Calculated results with some random noise added

Crystal	Space group	System	Method	Remark	Result
4H-SiC	P63mc	P at a C site next to S in place of one C atom	approximate HSE06	-	association energy for P_C(+1) + S_C(0) + e⁻ → P_C–S_C(0) -0.26 eV
BN	-	interstitial C atom [-2], hexagonal	approximate r2SCAN	-	migration barrier (within the (0 0 1) plane) 1.27 eV
beta-Ga2O3	C2/m	silicon substituting for gallium beside nitrogen in place of one oxygen atom	approximate HSE06	the host may rearrange around N_O–Si_Ga(+6); N_O–Si_Ga(+6) may not be converged; N_O–Si_Ga(+5) is lower with its parts further apart; N_O–Si_Ga(+5) has rearranged away from the named sites; the host may rearrange around N_O–Si_Ga(+5); N_O–Si_Ga(+5) may not be converged	E_C − ε(+6/+5) 3.5 eV
α-Al2O3	R-3c	single N atom replacing O directly beside Ge occupying one Al site	approximate HSE06	-	binding energy (positive if they attract) (Ge_Al(+1) + N_O(+1) → Ge_Al–N_O(+2)) 0.16 eV
InGaZnO4	-	0 state of He_i, ordered crystalline	approximate r2SCAN	-	migration barrier (along [0 1 0]) 1.43 eV
wurtzite GaN	-	Sc on the Ga sublattice and Mn occupying one Ga site side by side	approximate HSE06	-	neutral binding energy 0.26 eV
hexagonal La2O3	-	complex of the La vacancy and a vacant O site	approximate HSE06	v_La–v_O(-5) may not be converged	-3/-5 level, VBM-referenced 5.68 eV
Rh	-	Rh-site Co with an adjacent Rh vacancy, fcc	approximate r2SCAN	-	migration barrier (in all three dimensions) 1.9 eV
diamond	-	F atom at an interstitial site [+1]	approximate HSE06	The program warned of excitonic_instability at the lowest form or on the highest hop, so an electronic state may not be the lowest; At the highest saddle the closed shell isn't the lowest electronic state; If the spin changes on the way, to 2 unpaired electrons, the barrier in HSE06 could be as low as 4.49 eV	rate-limiting migration barrier (in all three dimensions) 4.44 eV
zinc-blende InP	-	complex of P at an In site and a Sn atom occupying an In site	approximate HSE06	-	neutral binding energy -0.07 eV
α-quartz SiO2	-	F_O substitutional defect immediately neighbouring a vacancy on the Si sublattice	approximate HSE06	-	charge-conserving binding energy for F_O(+1) + v_Si(0) → F_O–v_Si(+1) 3.38 eV
monoclinic HfO2	-	nearest-neighbor pair of a Sr_Hf substitution and C substituting for O	approximate HSE06	-	E_C − ε(-1/-2) 2.61 eV